A fitted model's guesses for materials that may not exist (not simulated directly)

| compound | space group | case | method | migration barrier E_m [eV] |
|---|---|---|---|---|
| C14H15N3O4S | P-1, triclinic | V_O migration, ion charge: -2, path: the easiest | ML-r2SCAN on a learned potential's paths | 0.99 |
| FeAl2TiN4 | P3m1, trigonal | migration of the Fe interstitial, path: the easiest | ML-r2SCAN on a learned potential's paths | 1.17 |
| Cu2Be7O9 | P-4b2, tetragonal | V_Be migration, ion charge: 2, path: the easiest | ML-r2SCAN+U on a learned potential's paths | 1.55 |
| Zn2GeSiN4 | Pmn2_1, orthorhombic | V_Zn migration, ion charge: 2, path: the easiest | ML-HSE06 on a learned potential's paths | 1.04 |
| ordered HgTe0.875Se0.125 | F-43m, cubic | migration of the Hg interstitial, ion charge: 2, path: the easiest | ML-HSE06 on a learned potential's paths | 0.50 |
| LiFeSe2 | P1, triclinic | V_Li migration, ion charge: 1, path: the easiest | ML-r2SCAN+rVV10 on a learned potential's paths | 0.44 |
| Ca6GeO8 | Fm-3m, cubic | V_O migration, ion charge: 1, path: the easiest | ML-r2SCAN on a learned potential's paths | 1.72 |
| EuCd3 | P6_3/mmc, hexagonal | V_Cd migration, path: the easiest | ML-r2SCAN on a learned potential's paths | 0.36 |